# Values estimated by a neural network (not first-principles results)

| compound | space group | system | theory | remark | result |
|---|---|---|---|---|---|
| CaPdGa3 | I4mm | - | ML-r2SCAN meta-GGA | - | estimated band gap 0.00 eV |
| rhombohedral SrCN2(11-20) on rhombohedral In6WO12(11-20) | - | - | ML-r²SCAN+rVV10 | this method failed a lab check | work of separation 1.37 J/m² |
| PrOCl(001) surface | P4/nmm | from the bulk band edges | ML-HSE06 hybrid DFT | 4f levels left out | ionization potential 8.08 eV |
| Ca3VO4(AsO4) | R3 | - | ML-r2SCAN meta-GGA | - | electronic permittivity 3.21 |
| tetragonal NbPd3(101) on cubic YB12(100) | - | - | ML-r²SCAN+rVV10 | this method failed a lab check | work of separation 4.61 J/m² |
| gallium-germanium-tellurium glass (32 at.% Ga, 7 at.% Ge and 61 at.% Te) | - | - | ML-r²SCAN with HSE06's shift | a learned potential made the glass; this method failed a lab check | estimated Tauc gap 0.84 eV |
| amorphous SiO2/HfO2 with an oxide layer of 50% La and 50% Sr, at 10.9×10¹⁴ cations/cm² | - | - | ML-r2SCAN meta-GGA | a learned potential made the glass; this method failed a lab check; the HfO2 is largely crystalline | threshold shift -0.957 V |
| Sn(100) on ZrC(001) (rock salt structure) | - | - | ML-r²SCAN+rVV10 | this method failed a lab check | work of separation 1.48 J/m² |
| AgAu12Zn3 | P4/mmm | - | ML-r2SCAN meta-GGA | - | shear modulus 19.4 GPa |
| Hf2TaN4 | Fd-3m | - | ML-r2SCAN meta-GGA | - | shear modulus 107 GPa |
| Ta2Nb6W | P-1 | - | ML-r2SCAN meta-GGA | - | plasma energy in r2SCAN 6.54 eV |
| Mg2RuPd | Imm2 | - | ML-r2SCAN meta-GGA | - | energy of formation -0.26 eV per atom |